Machine-learning estimates for real and hypothetical materials.

Task: estimate the ML-r2SCAN+rVV10 with HSE06 band edges result for KCl(110) with a CuAu(101) overlayer.
Answer: electron barrier 2.98 eV

Q: What does ML-r2SCAN+rVV10 with HSE06 band edges give for LiYF₄(112) with a Zn(0001) overlayer?
A: The electron barrier is 3.82 eV.

Task: estimate the ML-r2SCAN+rVV10 with HSE06 band edges result for bixbyite-structured In₂O₃(110) with a K(110) overlayer.
Answer: electron barrier -0.56 eV

Task: estimate the ML-r2SCAN+rVV10 with HSE06 band edges result for Pt(111) on K-ended KMgF3(001) (cubic perovskite structure).
Answer: electron barrier 6.27 eV

Task: estimate the ML-r2SCAN+rVV10 with HSE06 band edges result for NaTaO₃(001) with an Ag(001) overlayer.
Answer: electron barrier 0.21 eV

Task: estimate the ML-r2SCAN+rVV10 with HSE06 band edges result for Sb(0001) on La2SiO5(−101) (X1 oxyorthosilicate structure).
Answer: electron barrier 3.51 eV

Task: estimate the ML-r2SCAN+rVV10 with HSE06 band edges result for zinc blende-structured SiC(110) with a Be(0001) overlayer.
Answer: electron barrier 0.47 eV

Task: estimate the ML-r2SCAN+rVV10 with HSE06 band edges result for Cd(0001) on ZrO2(−111) (baddeleyite structure).
Answer: electron barrier 1.08 eV